Estimated by a model fitted to DFT

[surrogate r²SCAN+rVV10] V₅Si₃(101)/hexagonal GaN(101̄0) junction (remark: this method failed a lab check: work of separation): interface separation energy = 2.9 J m⁻²
[surrogate r²SCAN+rVV10] P-3m1 Sb2Te(0001) on I4/mmm OsAl2(001) (remark: this method failed a lab check: work of separation): interface separation energy = 1.1 J m⁻²